compound, symmetry, system, theory, remark, result
tungsten(IV) selenide (WSe2), P63/mmc, interstitial hydrogen, "an ML model of the study of a defect (r2SCAN+rVV10, against HSE06's band edges)", further charges may be stable, "defect's formation energy in mid-gap, under the growth that favours it 1.71 eV"
TlNdTe2, R-3m, "Te vacancy, in the growth that favours it most", ML-r2SCAN with HSE06 band edges, further charges may be stable, formation energy with Fermi level in mid gap 2.60 eV
copper tungsten sulfide (Cu2WS4), I-42m, "holmium-for-copper substitution, in the growth that favours it most", ML-r2SCAN+rVV10 with HSE06 band edges, further charges may be stable, formation energy with Fermi level in mid gap 3.57 eV
scandium sesquiselenide (Sc2Se3), Fddd, "hydrogen-for-selenium substitution, in the growth that favours it most", ML-r2SCAN with HSE06 band edges, further charges may be stable, formation energy with Fermi level in mid gap 1.24 eV
Na3Ca3AlP4, P63mc, magnesium-for-aluminum substitution, "an ML model of the study of a defect (r2SCAN, against HSE06's band edges)", further charges may be stable, "defect's formation energy in mid-gap, under the growth that favours it 0.21 eV"
PbSnO4, P2/c, interstitial scandium, "an ML model of the study of a defect (r2SCAN, against HSE06's band edges)", further charges may be stable, "defect's formation energy in mid-gap, under the growth that favours it 0.00 eV"
ordered Mg0.75Cd0.25Te, P-4m2, "antimony-for-tellurium substitution, in the growth that favours it most", ML-r2SCAN+rVV10 with HSE06 band edges, further charges may be stable, formation energy with Fermi level in mid gap 1.01 eV
trizinc tellurate (Zn3TeO6), P21/c, "oxygen-site vacancy, in the growth that favours it most", ML-r2SCAN with HSE06 band edges, further charges may be stable, formation energy with Fermi level in mid gap 0.74 eV